Estimated by a model fitted to DFT

When Se on O's site next to interstitial C in rutile TiO2 is calculated with ML-HSE06, the binding energy (positive if they attract) (Se_O(0) + C_i(0) → Se_O–C_i(0)) is 0.18 eV. We ran surrogate HSE06 on the P-on-Ga substitution with Be substituting for Ga as its nearest neighbour in alpha-GaN and found that its neutral complex dissociation energy is 3.44 eV. When interstitial C next to interstitial H in SiGe, ordered as zinc blende (the real alloy is random) is calculated with ML-HSE06, the binding energy of the neutral pair is 1.99 eV. When Si occupying one Sc site with substitutional Ge on the Sc site as its nearest neighbour in bixbyite Sc2O3 is calculated with ML-predicted HSE06, the pair binding energy for a Fermi level at the conduction band's bottom is 0.33 eV. When one Cu atom in place of a host C atom with a single Ga atom replacing C as its nearest neighbour in diamond is calculated with estimated HSE06, the fixed-charge binding energy (q = +2) is 4.13 eV. We ran ML-predicted HSE06 on Sc occupying one Zr site directly beside the Fe_Zr substitutional defect in monoclinic ZrO2 [P21/c] and found that its energy gain upon Fe_Zr(-2) + Sc_Zr(-1) → Fe_Zr–Sc_Zr(-3) is -0.3 eV. When a complex of C in place of one O atom and a C_i interstitial in cubic Y2O3 [Ia-3] is calculated with ML-HSE06, the neutral-state association energy is 3.6 eV. We ran ML-predicted HSE06 on As on Ga's site next to S on O's site in beta-Ga2O3 [C2/m] and found that its binding energy (attraction positive) for As_Ga(+2) + S_O(+4) → As_Ga–S_O(+6) is -2.03 eV. We ran ML-HSE06 on a vacancy on the Al sublattice immediately neighbouring a single Se atom replacing O in θ-Al2O3 and found that its charge-conserving binding energy for Se_O(+1) + v_Al(0) → Se_O–v_Al(+1) is 5.72 eV. We ran ML-HSE06 on Mg on Ca's site next to interstitial C in CaF2 [Fm-3m] and found that its binding energy (positive if they attract) (Mg_Ca(0) + C_i(+1) → Mg_Ca–C_i(+1)) is 0.54 eV. When an extra Li atom between lattice sites directly beside one Al atom in place of a host Ga atom in cubic GaAs is calculated with ML-HSE06, the neutral binding energy is -0.06 eV. We ran surrogate HSE06 on Mg on B's site next to W on B's site in bulk hexagonal BN and found that its energy gain upon Mg_B(-1) + W_B(0) → Mg_B–W_B(-1) is 0.86 eV. When In occupying one Si site as a nearest neighbour of Ti at a site normally held by Si in zircon-type HfSiO4 is calculated with ML-predicted HSE06, the fixed-charge binding energy (q = -3) is -0.48 eV. When a complex of a Ni_Hf substitution and a Mn atom at an interstitial site in monoclinic HfO2 [P21/c] is calculated with ML-estimated HSE06, the binding energy of the complex formed via Ni_Hf(0) + Mn_i(+3) → Ni_Hf–Mn_i(+3) is 2.51 eV. We ran ML-estimated HSE06 on a Cu atom occupying a Si site paired with a S atom occupying an O site in alpha-quartz SiO2 [P3221] and found that its binding energy of the complex formed via Cu_Si(-2) + S_O(0) → Cu_Si–S_O(-2) is 1.74 eV. When Ca at a site normally held by Al and substitutional Mn on the Al site side by side in wurtzite AlN is calculated with estimated HSE06, the association energy for Ca_Al(-1) + Mn_Al(0) → Ca_Al–Mn_Al(-1) is 0.3 eV. We ran ML-HSE06 on a K_i interstitial beside the oxygen vacancy in bixbyite In2O3 and found that its neutral binding energy is -0.03 eV. We ran ML-HSE06 on C at a site normally held by Si directly beside one K atom in an interstitial position in β-Si3N4 and found that its charge-neutral pair binding energy is 3.09 eV. When the In_Si substitutional defect directly beside Al at a site normally held by Si in 3C-SiC is calculated with ML-HSE06, the binding energy (Fermi level at the valence band's top) is 0.31 eV. We ran ML-HSE06 on Co at an interstitial site in the first coordination shell of Lu occupying one Ga site in zinc-blende GaSb [F-43m] and found that its defect-pair binding energy for Lu_Ga(0) + Co_i(+1) → Lu_Ga–Co_i(+1) is 0.14 eV. We ran ML-HSE06 on the nearest-neighbour configuration of the B-on-W substitution and Cl occupying one Se site in bulk 2H-WSe2 and found that its binding energy associated with B_W(-3) + Cl_Se(+1) → B_W–Cl_Se(-2) is 1.81 eV. We ran surrogate HSE06 on a complex of Sc occupying one In site and Na at a site normally held by Zn at nearest-neighbour separation in crystalline InGaZnO4, with Ga and Zn ordered in rows and found that its complex binding energy for total charge -1 is 0.05 eV. When Al on the Ge site paired with Cl in place of one O atom in quartz-type GeO2 is calculated with ML-estimated HSE06, the binding energy at E_F = the conduction band's bottom is 1.02 eV. When Sc substituting for Ti in the first coordination shell of one Be atom in place of a host Ti atom in tetragonal SrTiO3 is calculated with ML-predicted HSE06, the binding energy evaluated at the host's own trapped hole's level is 0.43 eV. We ran ML-estimated HSE06 on one Ni atom in an interstitial position with Be on the La sublattice as its nearest neighbour in hexagonal La2O3 [P-3m1] and found that its binding energy, neutral complex from neutral partners is 3.05 eV. When Zn at a Sn site beside Ca in place of one Sn atom in rutile SnO2 is calculated with ML-HSE06, the binding energy associated with Ca_Sn(-1) + Zn_Sn(-1) → Ca_Sn–Zn_Sn(-2) is 0.8 eV. We ran surrogate HSE06 on the Te_Ge-Li_i pair in α-Ge and found that its binding energy of the pair in charge state +1 is 0.06 eV. We ran ML-predicted HSE06 on the nearest-neighbour configuration of one H atom in an interstitial position and In at a site normally held by Al in rhombohedral perovskite LaAlO3 and found that its binding energy of the pair in charge state -1 is 0.27 eV. We ran surrogate HSE06 on Br on O's site next to interstitial H in litharge-type SnO and found that its binding energy, neutral complex from neutral partners is -0.14 eV. We ran ML-predicted HSE06 on a nearest-neighbor pair of a Fe_i interstitial and substitutional Cl on the O sublattice in Si2N2O [Cmc21] and found that its fixed-charge binding energy for Cl_O(-1) + Fe_i(0) → Cl_O–Fe_i(-1) is 0.59 eV.